{"compound": "Si0.8125Ge0.1875/Sn heterojunction on Si0.75Ge0.25(001)", "method": "ML-HSE06 + spin-orbit coupling", "remark": "this method failed a lab check", "conduction band offset of the second layer with respect to the first layer [eV]": 0.19}
{"compound": "CdAsSe3 in bilayer form", "method": "ML-r2SCAN+rVV10", "remark": "this method failed a lab check", "work of separation W_sep [J/m²]": 0.266}
{"compound": "Sb", "space_group": "No. 166", "system": "dilute Mo impurity", "method": "ML-r2SCAN+rVV10", "ΔH_sol (elemental solute reference) [eV]": 2.26}
{"compound": "NaCl(110) deposited on BaZnO2(10-10)", "method": "ML-r2SCAN+rVV10 with HSE06 band edges", "valence band offset of the film with respect to the substrate [eV]": -1.77}
{"compound": "TiOCl", "space_group": "No. 59", "system": "(1 2 1) slab, from the bulk band edges", "method": "ML-r2SCAN+U+rVV10", "ionization energy [eV]": 5.79}
{"compound": "KCl(100) deposited on ZnGeP2(110), lattice match 3", "method": "ML-r2SCAN+rVV10 with HSE06 band edges", "valence band offset of the film with respect to the substrate [eV]": -2.55}
{"compound": "Zn3Pt5", "space_group": "No. 65", "system": "(1 3 1) slab", "method": "ML-BEEF-vdW, on RPBE's structures", "BEEF-vdW oxygen adsorption energy E_ads [eV]": 0.97}
{"compound": "AuZn4Ti", "space_group": "No. 47", "method": "ML-r²SCAN", "formation energy per atom [eV/atom]": -0.20}
{"compound": "Ag2Ba5N2", "space_group": "No. 12", "system": "(1 0 -1) slab", "method": "ML-RPBE", "RPBE ΔE_ads(*H) [eV]": -0.57}
{"compound": "non-crystalline GeO2–Lu2O3–Al2O3 (82.4 mol% GeO2, 10.6 mol% Lu2O3, 7.1 mol% Al2O3)", "method": "ML-r2SCAN with HSE06's shift", "remark": "a learned potential made the glass; this method failed a lab check", "estimated Tauc gap [eV]": 4.47}
{"compound": "Sn2O4Se", "space_group": "No. 8", "method": "ML-r2SCAN+rVV10", "modulus of rigidity (G) [GPa]": 36.4}
{"compound": "Ca2NF", "space_group": "No. 227", "method": "ML-r²SCAN", "formation energy per atom [eV/atom]": -2.26}